Formula  Symmetry  Case  Theory  Remark  Result
LaBiSe2  R-3m, #166  -  ML-r2SCAN+rVV10  -  transverse sound speed 1.4 km/s
CuZnZr6Ni2  C2/m, #12  -  ML-DFT (r2SCAN)  -  interband ε2 (0.5 eV) 92
C6H3ONCl4  Pma2, #28  -  ML-r2SCAN + spin-orbit coupling  -  r2SCAN gap with the coupling 3.2 eV
Sn6GaMgLaSr4  Pm-3m, #221  -  ML-DFT (r2SCAN)  -  interband ε2 (0.5 eV) 83
CrInMnS4  Imma, #74  at 300 K  ML-DFT (r2SCAN)  -  lattice thermal conductivity (c) 9 W/(m K)
C12H6KN4O2S  P21/m, #11  -  ML-r2SCAN+rVV10  -  volume 11 Å³ per atom
AgK2Sb  F-43m, #216  -  ML-DFT (r2SCAN)  -  universal anisotropy index 1.4
PuHfScO6  P42nm, #102  -  ML-PBEsol+U  -  ionic permittivity 18
SrMnSb2O8  R-3, #148  -  ML-r2SCAN+U shifted to the HSE06 gap  -  refractive index at 589 nm 2.1
Au9Pt3Ca  C2/m, #12  -  ML-DFT (r2SCAN)  -  interband ε2 (1 eV) 32
Sn6CaBa2  P-3m1, #164  -  ML-DFT (r2SCAN)  -  width of hyperbolic range 0.00 eV
Sc7Sr8N24Te  P1, #1  -  ML-hybrid DFT (HSE06)  -  volume 15 Å³ per atom
VY8As7O32  Pmna, #53  -  ML-r2SCAN shifted to the HSE06 gap  -  birefringence at 589 nm 0.05
Ga3Pt4IrLa2  P-4m2, #115  -  ML-DFT (r2SCAN)  -  rms Fermi velocity 3.5 ×10⁵ m/s
NbRh3C2  R-3m, #166  -  ML-DFT (r2SCAN)  -  interband ε2 (2 eV) 24
TaTi2N  R3m, #160  -  ML-DFT (r2SCAN)  -  width of hyperbolic range 0.00 eV
SrP3  P21/c, #14  at 300 K  ML-r2SCAN+rVV10  -  four phonon percent of heat carrying phonons scattering 6
H5PO4Se  P4/nmm, #129  -  ML-DFT (r2SCAN)  -  minimum lattice thermal conductivity 0.9 W/(m K)
Ho4Sb3  I-43d, #220  -  ML-r2SCAN+rVV10  -  reflectance (450 nm) 37 %
CrLuSr2O6  P21/c, #14  -  ML-DFT (r2SCAN)  -  distance to the next valence band of its spin 0.00 eV
NpRb3Cs2O6  Cc, #9  -  ML-r2SCAN shifted to the HSE06 gap  -  refractive index at long wavelengths 1.8
C16H12N2O6Be  P-1, #2  -  ML-r2SCAN+rVV10  -  minimum lattice thermal conductivity 1.1 W/(m K)
amorphous hafnium lanthanum titanium oxide (La/(Hf+La+Ti) = 0.06, Ti/(Hf+La+Ti) = 0.04)  -  -  ML-r2SCAN+rVV10  a learned potential made the glass  mean coordination of the cations 6.4
Pd2FePt6  P-62m, #189  -  ML-DFT (r2SCAN)  -  highest plasma frequency 5.5 eV